hexagonal Si3N4(11-20)/CuGaSe2(101) | ML-r2SCAN+rVV10 (remark: this method failed a lab check) | ideal work of separation (W_sep) 1.4 J/m^2
GaCu2BS4 in #82, S_B defect | ML-HSE06 (remark: further charges may be stable) | (1+/0) thermodynamic transition level above the valence band edge 0.4 eV
In5NaTe6 in #164 | ML-r2SCAN+rVV10 | enthalpy of formation -0.5 eV/atom
bilayer VSiTe | ML-r2SCAN+rVV10 (remark: this method failed a lab check) | work of adhesion (Wad) 0.38 J/m^2